Surrogate-model predictions

When Zr(B)–Cl(i) in c-BN is calculated with surrogate DFT-HSE06 (remark: shallow levels aren't counted), the Ec − ε(1-/0) is 0.58 eV.
When Be(La)–Ge(La) in hexagonal La2O3 is calculated with ML-DFT-HSE06 (remark: shallow levels aren't counted), the Ec − ε(2+/3+) is 4.93 eV.
We ran surrogate DFT-HSE06 on Ca(Al)–Li(Al) in α-Al2O3 (remark: shallow levels aren't counted) and found that its Ec − ε(1+/2+) is 7.71 eV.
We ran surrogate DFT-HSE06 on Fe on Zr's site next to W on Zr's site in monoclinic ZrO2 (P21/c) (remark: shallow levels aren't counted) and found that its Ec − ε(0/1+) is 2.33 eV.
When Y on Hf's site next to a vacancy of Hf in monoclinic HfO2 (P21/c) is calculated with ML-predicted DFT-HSE06 (remark: shallow levels aren't counted), the Ec − ε(3-/1-) is 3.53 eV.
When La(C)–P(Si) in 4H-SiC is calculated with ML-DFT-HSE06 (remark: shallow levels aren't counted), the Ec − ε(1+/2+) is 2.17 eV.
We ran estimated DFT-HSE06 on Ge(Si)–Y(Si) in α-quartz SiO2 (remark: shallow levels aren't counted) and found that its Ec − ε(0/1+) is 6.81 eV.
We ran ML-predicted DFT-HSE06 on Ta(Ti)–Cr(i) in rutile TiO2 (remark: shallow levels aren't counted) and found that its Ec − ε(4+/5+) is 3.24 eV.